Surrogate-model predictions

According to ML-estimated r2SCAN meta-GGA, arsenic interstitial migration in SiC (silicon carbide) in P6_3mc, hexagonal (4H, charge state -1) has a migration barrier of 1.69 eV.

At the ML-r2SCAN meta-GGA level, phosphorus interstitial migration in CdTe (cadmium telluride) (charge state 0) shows a migration barrier of 0.62 eV.

According to ML-estimated HSE06 hybrid DFT, Cr migration by the interstitial mechanism in WS2 in P63/mmc (bulk 2H, charge +1) has a migration barrier of 0.93 eV.

According to estimated HSE06 hybrid DFT, tantalum interstitial migration in Cu2O (cuprous oxide) in Pn-3m, cubic (cuprite, charge state +4) has a migration barrier of 1.02 eV.

At the ML-estimated HSE06 hybrid DFT level, copper interstitial migration in WSe2 (tungsten diselenide) in P6_3/mmc, hexagonal (bulk 2H, charge state +2) shows a migration barrier of 0.65 eV.

According to ML-predicted r2SCAN meta-GGA, vacancy-assisted diffusion of substitutional fluorine on selenium sites in ZnSe (zinc selenide) (charge state +1) has a migration barrier of 2.24 eV.

At the ML-predicted r2SCAN meta-GGA level, vacancy-assisted diffusion of substitutional bromine on oxygen sites in TiO2 (titanium dioxide) in P4_2/mnm, tetragonal (rutile, charge state +1) shows a migration barrier of 2.46 eV.

At the ML-estimated HSE06 hybrid DFT level, iron interstitial migration in ZnTe (zinc telluride) (charge state +3) shows a migration barrier of 0.76 eV.